Estimates for ideal, clean interfaces

I41/a ZrGeO4(001) on Fm-3m RbBr(100) / ML-predicted r²SCAN+rVV10 / work of separation per unit area 0.4 J/m^2
CrB4 (101) on a Co2MnGe (110) substrate / ML-predicted r²SCAN+rVV10 / work of separation per unit area 3.85 J/m^2
Pm-3m Pd3Sn(100) on I4/mmm Pt2Si(100) / ML-predicted r²SCAN+rVV10 / work of separation per unit area 3.45 J/m^2
TbZn (111) on a Nb3Te (111) substrate / ML-predicted r²SCAN+rVV10 / work of separation per unit area 3.13 J/m^2
SmRh (110) on an Al (111) substrate / ML-predicted r²SCAN+rVV10 / work of separation per unit area 2.8 J/m^2
Be2C (111) on a zinc-blende BN (100) substrate / ML-predicted r²SCAN+rVV10 / work of separation per unit area 3.18 J/m^2
P63/mcm Y5Ge3(10-10) on Pnma LaAsTe(101) / ML-predicted r²SCAN+rVV10 (remark: this method failed a lab check: work of separation) / work of separation per unit area 1.43 J/m^2
WTe2 (001) on a Nb3Si2 (110) substrate / ML-predicted r²SCAN+rVV10 / work of separation per unit area 1.36 J/m^2
Ca4P2O (001) on a cubic ZrO2 (111) substrate / ML-predicted r²SCAN+rVV10 / work of separation per unit area 0.82 J/m^2
Fd-3m Y2Ti2O7(100) on I4/mmm Ca4As2O(001) / ML-predicted r²SCAN+rVV10 / work of separation per unit area 0.95 J/m^2
Fm-3m Au(111) on Pnma BaI2(101) / ML-predicted r²SCAN+rVV10 (remark: this method failed a lab check: work of separation) / work of separation per unit area 0.57 J/m^2
LaRu2 (100) on a Co2MnSi (110) substrate / ML-predicted r²SCAN+rVV10 / work of separation per unit area 3.49 J/m^2
Zr (10-10) on a Cs2PbCl6 (100) substrate / ML-predicted r²SCAN+rVV10 (remark: this method failed a lab check: work of separation) / work of separation per unit area 1.62 J/m^2
PtSn (10-10) on a Hf2S (10-12) substrate / ML-predicted r²SCAN+rVV10 / work of separation per unit area 2.82 J/m^2
Pa (110) on a K2PtCl6 (100) substrate / ML-predicted r²SCAN+rVV10 (remark: this method failed a lab check: work of separation) / work of separation per unit area 1.66 J/m^2
Ta2AlC (0001) on a rhombohedral MoS2 (0001) substrate / ML-predicted r²SCAN+rVV10 (remark: this method failed a lab check: work of separation) / work of separation per unit area 2.32 J/m^2